Machine-learning estimates, not calculations

Within surrogate r2SCAN+rVV10, Pa(110) [I4/mmm] deposited on Be2C(111) [Fm-3m] (remark: this method failed a lab check: work of separation) is found to have a work of separation of 2.5 J/m².
Ti9Se2(100) [Pbam] deposited on RbNdO2(10-14) [R-3m] was studied in surrogate r2SCAN+rVV10 (remark: this method failed a lab check: work of separation), where its work of separation equals 1.43 J/m².
Within surrogate r2SCAN+rVV10, P63mc InN(10-10) on I4/mmm Th2N2Te(101) is found to have a work of separation of 1.26 J/m².
TaGe2(0001) [P6_222] deposited on ZnPdF6(0001) [R-3] was studied in surrogate r2SCAN+rVV10 (remark: this method failed a lab check: work of separation), where its work of separation equals 3.41 J/m².